{"compound": "MgGaAt5", "space_group": "No. 12", "system": "(010) surface", "method": "ML-r2SCAN+rVV10", "valence band maximum below the vacuum level [eV]": 5.93}
{"compound": "CuSiNNi", "space_group": "No. 166", "method": "ML-DFT-r2SCAN", "remark": "without LO-TO splitting", "top zone-centre optical mode [cm^-1]": 822}
{"compound": "Rh2ZrS5", "space_group": "No. 15", "method": "ML-r2SCAN+rVV10", "predicted electronic band gap [eV]": 0.36}
{"compound": "LiNi2ScO4", "space_group": "No. 65", "method": "ML-r2SCAN+U", "B0 [GPa]": 166}
{"compound": "hexagonal SrAg5(10-10) on top of rhombohedral CaCN2(01-12)", "method": "ML-r2SCAN+rVV10", "remark": "this method failed a lab check", "work of interfacial separation [J m-2]": 0.63}
{"compound": "LaSiO3", "space_group": "P21/c", "system": "(100) surface", "method": "ML-DFT-r2SCAN", "valence band maximum below the vacuum level [eV]": 5.23}
{"compound": "cubic SnTe(100) on top of bcc Nb(110)", "method": "ML-r2SCAN+rVV10", "remark": "this method failed a lab check", "work of interfacial separation [J m-2]": 2.39}
{"compound": "Li2P2S6", "space_group": "P21/m", "method": "ML-DFT-r2SCAN", "B0 [GPa]": 15.5}
{"compound": "P4ON6", "space_group": "Pnnm", "system": "N on O's site", "method": "ML-r2SCAN with HSE06 band edges", "remark": "further charges may be stable", "trap level Et − Ev (+/0) [eV]": 0.27}
{"compound": "Ce3Cu2O8", "space_group": "No. 173", "method": "ML-r2SCAN+U", "hole eff. mass [m0]": 6.5}
{"compound": "Ca4HoAlN6", "space_group": "No. 2", "method": "ML-DFT-HSE06", "ion-clamped dielectric constant": 5.51}
{"compound": "FeGa", "space_group": "No. 123", "system": "(103) surface", "method": "ML-RPBE", "hydrogen adsorption energy calculated with the RPBE functional [eV]": -0.12}